ordered SbI$_{0.5}$Cl$_{0.5}$O$_{2}$ (space group C2/c)
functional: ML-HSE06
predicted least direct gap with spin-orbit coupling: 2.67 eV

P4/nmm Ta2Se(001) on Fm-3m Au(111)
functional: ML-r2SCAN+rVV10
shortest distance across: 2.93 Å

AgSiF5 (space group P-1)
functional: ML-HSE06
predicted least direct gap: 5.17 eV

Cd$_{2}$ScSbO$_{6}$ (space group I4/mmm), neutral Sb vacancy (VSb), Sb-rich
functional: ML-r2SCAN
unrelaxed formation energy: 14.5 eV

Li$_{3}$Ca$_{2}$SbO$_{6}$ (space group P1)
functional: ML-r2SCAN
predicted least direct gap with spin-orbit coupling: 4.44 eV

Cu4Mn3Fe (space group Pmmm)
functional: ML-r2SCAN
daylight through a 10 nm film: 24.9 %

ordered LiNbSe$_{0.5}$S$_{1.5}$ (space group P3m1)
functional: ML-r2SCAN shifted to the HSE06 gap
refractive index at 589 nm: 4.51

NdBi$_{2}$O$_{4}$At (space group P4/mmm)
functional: ML-r2SCAN shifted to the HSE06 gap
remark: 4f levels left out
predicted onset above band gap: 0.475 eV

Ga3MoRh5SeO17 (space group P-1)
functional: ML-r2SCAN
vibrational free energy (200 K): 64.8 meV/atom

Ho3Ni6In2 (space group Im-3m)
functional: ML-r2SCAN
elastic constant (C12): 82 GPa

Sr2F3At (space group Pnnm)
functional: ML-r2SCAN+rVV10
cohesive energy with spin-orbit coupling: 4.79 eV/atom

Eu$_{2}$HfO$_{5}$ (space group Pnma)
functional: ML-r2SCAN
vibrational free energy (600 K): -75 meV/atom